Predictions of a model fitted to DFT for real and hypothetical materials.

1. trigonal RbKAu2Te2 [P-3m1, #164], (0001) face: ML-DFT (r2SCAN) surface energy 0.3 J/m^2
2. Mn3Te8 [R-3], (02-21) surface: ML-r2SCAN+rVV10 surface energy 0.4 J/m^2
3. hexagonal NaYAl2O4 [P-6m2, #187], (21-30) face: ML-DFT (r2SCAN) surface energy 1.1 J/m^2
4. Zr2Mo3Co [P63/mmc], (0001) surface: ML-DFT (r2SCAN) surface energy 2.6 J/m^2
5. tetragonal ordered Ga0.5In0.5Pb [I-42d, #122], (211) face: ML-r2SCAN+rVV10 surface energy 0.5 J/m^2
6. tetragonal InSn2I5 [I4/mcm, #140], (103) face: ML-r2SCAN+rVV10 surface energy 0.2 J/m^2
7. orthorhombic GdTaO4 [Pbcn, #60], (100) face: ML-r2SCAN+rVV10 surface energy 1.3 J/m^2
8. monoclinic Sc3Cu2In4 [C2/m, #12], (110) face: ML-DFT (r2SCAN) surface energy 1.2 J/m^2
9. monoclinic NaLi2Sn2Br9 [P2_1, #4], (101) face: ML-r2SCAN+rVV10 surface energy 0.2 J/m^2
10. trigonal Y3Th2Zn4Ir3 [P-31m, #162], (2-1-11) face: ML-DFT (r2SCAN) surface energy 1.2 J/m^2
11. monoclinic Li4Sr3Ge2N6 [C2/m, #12], (001) face: ML-DFT (r2SCAN) surface energy 0.9 J/m^2
12. trigonal Cs6InAs3 [P321, #150], (10-10) face: ML-r2SCAN+rVV10 surface energy 0.3 J/m^2